Estimates, from a fitted model

# ML-estimated Poisson's ratio; ML-estimated volume per atom [Å³ per atom]; ML-estimated thermal conductivity [W/(m K)]
Ti0.6Zr0.4N0.94 | 0.24 10.72 50
TiCoNi | 0.32 12.50 13
CsGa3H10.8O1.2N2 | 0.27 12.94 1.6
Al0.8Co5.056Sb1.264W0.88 | 0.31 12.94 6.8
Pnma Ta5Si4 | 0.25 15.35 15
Pm-3m LiGa3 | 0.27 17.02 64
Mo0.5W0.5O3 | 0.24 13.76 4.7
Ti3Si0.8Ge0.2C2 | 0.20 12.04 35